Estimates from a network trained on simulations:

With ML-r2SCAN+rVV10, we obtain for Mg(0001) on a C-terminated W$_{2}$C(110) substrate (remark: this method failed a lab check) a work of separation of 2.32 J/m².
With ML-r2SCAN+rVV10, we obtain for face-centered cubic Au(111) on top of tetragonal CuGaS$_{2}$(110) (remark: this method failed a lab check) a work of separation of 0.98 J/m².
With ML-r²SCAN, we obtain for monoclinic Ag$_{2}$Cu$_{2}$TeO$_{6}$ (#12) a bulk modulus of 72 GPa.
Calculations on amorphous Sb23As25Sn18Te34 with ML-r2SCAN+rVV10 (remark: a learned potential made the glass) yield a formation energy of 0.01 eV/atom.